Surrogate-model predictions

Crystal & Method & Remark & Work per unit area to separate the interface into two free surfaces [J/m2] \\
\hline
R-3m PdCoO2(0001) on P212121 As2O5(101) & ML-estimated r²SCAN+rVV10 & this method failed a lab check: work of separation & 2.45 \\